Surrogate-model predictions

{"compound": "Au (100) grown on BeSe (110)", "method": "ML-estimated r2SCAN+rVV10", "remark": "this method failed a lab check: work of separation", "ideal work of separation (W_sep) [J m-2]": 0.78}
{"compound": "PtSi (011) grown on KH (100)", "method": "ML-estimated r2SCAN+rVV10", "remark": "this method failed a lab check: work of separation", "ideal work of separation (W_sep) [J m-2]": 1}
{"compound": "Fd-3m YPt2(110) on Pm-3n Nb3Pt(110)", "method": "ML-estimated r2SCAN+rVV10", "ideal work of separation (W_sep) [J m-2]": 4.81}
{"compound": "Na (100) grown on LiBr (110)", "method": "ML-estimated r2SCAN+rVV10", "remark": "this method failed a lab check: work of separation", "ideal work of separation (W_sep) [J m-2]": 0.24}
{"compound": "Mg (0001) grown on MoSi2 (001)", "method": "ML-estimated r2SCAN+rVV10", "ideal work of separation (W_sep) [J m-2]": 2.03}
{"compound": "TaTe4 (100) grown on NbPd3 (101)", "method": "ML-estimated r2SCAN+rVV10", "ideal work of separation (W_sep) [J m-2]": 2.45}
{"compound": "BaSe (100) grown on SiO2 (001) (I-42d)", "method": "ML-estimated r2SCAN+rVV10", "ideal work of separation (W_sep) [J m-2]": 1.98}
{"compound": "Pm-3m LaPb3(110) on P6/mmm LaZn5(11-21)", "method": "ML-estimated r2SCAN+rVV10", "ideal work of separation (W_sep) [J m-2]": 1.65}
{"compound": "NdZn (111) grown on Na3As (0001)", "method": "ML-estimated r2SCAN+rVV10", "remark": "this method failed a lab check: work of separation", "ideal work of separation (W_sep) [J m-2]": 1.31}
{"compound": "Ti2GaN (10-11) grown on AlB2 (0001)", "method": "ML-estimated r2SCAN+rVV10", "ideal work of separation (W_sep) [J m-2]": 3.79}
{"compound": "Hf2Ge (101) grown on ZnGeP2 (100)", "method": "ML-estimated r2SCAN+rVV10", "remark": "this method failed a lab check: work of separation", "ideal work of separation (W_sep) [J m-2]": 2.28}
{"compound": "Al (001)/MoSi2 (101) interface", "method": "ML-estimated r2SCAN+rVV10", "remark": "this method has passed no lab check, and failed one on pairs that react", "separation work [J m-2]": 2.69}
{"compound": "P-3c1 Mg4Ta2O9(0001) on P-3m1 CaI2(0001)", "method": "ML-estimated r2SCAN+rVV10", "ideal work of separation (W_sep) [J m-2]": 0.27}
{"compound": "Os (0001)/Si-terminated La2SiO5 (010) interface", "method": "ML-estimated r2SCAN+rVV10", "remark": "this method failed a lab check: a work of adhesion's change between two substrates", "separation work [J m-2]": 1.14}
{"compound": "Ba3Nb2O8 (0001) grown on B6As (01-12)", "method": "ML-estimated r2SCAN+rVV10", "ideal work of separation (W_sep) [J m-2]": 0.38}
{"compound": "C2/m Sr2Ru3O10(100) on Pnma Cr3C2(001)", "method": "ML-estimated r2SCAN+rVV10", "ideal work of separation (W_sep) [J m-2]": 3.18}